Ba2Cd6Ga3Ag3Te15 in P1 was studied in ML-HSEsol, where its predicted band-gap energy (incl. SOC) equals 1.3 eV.
NH4YbCl3 in R3 was studied in ML-HSE06, where its predicted band-gap energy (incl. SOC) equals 2.2 eV.